Surrogate-model predictions

We ran estimated HSE06 on a Ga<sub>i</sub>-Ga<sub>i</sub> pair in β-gallium sesquioxide and found that its binding energy (positive if they attract) (Ga_i(+1) + Ga_i(+1) + 2 e⁻ → Ga_i–Ga_i(0)) is 0.69 eV.
When a F<sub>i</sub>-Sc<sub>In</sub> pair in indium monophosphide (InP) is calculated with ML-estimated HSE06, the binding energy (positive if they attract) (Fermi level at mid-gap) is 0.32 eV.
We ran surrogate HSE06 on a Na<sub>Zn</sub>-As<sub>O</sub> pair in zinc monoxide (ZnO) and found that its binding energy (positive if they attract) (As_O(+3) + Na_Zn(-1) + 2 h⁺ → As_O–Na_Zn(+4)) is 3.99 eV.
We ran ML-estimated HSE06 on Si on Ti's site next to Ti on O's site in anatase TiO2 [I41/amd] and found that its binding energy (positive if they attract) (Si_Ti(0) + Ti_O(+2) → Si_Ti–Ti_O(+2)) is 1.15 eV.